Estimates, from a fitted model

The ML-estimated band gap of Ru0.3Os0.7O1.95 is 0.17 eV at ambient temperature.